Machine-learning estimates, not calculations

According to surrogate HSE06, a nearest-neighbor pair of In at a Zn site and an As_O substitution in wurtzite ZnO (remark: shallow levels aren't counted) has a +1/0 thermodynamic level below the CBM of 1.59 eV.
According to ML-estimated HSE06, one La atom in place of a host Hf atom in the first coordination shell of B at a site normally held by Hf in monoclinic HfO2 (P21/c) (remark: shallow levels aren't counted) has a transition level below conduction band (+1/0) of 5.14 eV.
According to estimated HSE06, substitutional Ta on the Mo sublattice paired with substitutional Ta on the Mo sublattice in bulk 2H-MoS2 (remark: shallow levels aren't counted) has a -1/-2 transition level relative to the CBM (downward) of 1.08 eV.
At the ML-predicted HSE06 level, the complex formed by silicon-site tin and vanadium in an interstitial position in beta-trisilicon tetranitride (remark: shallow levels aren't counted) shows a charge-state transition level (+2/+1) under the CBM of 3.68 eV.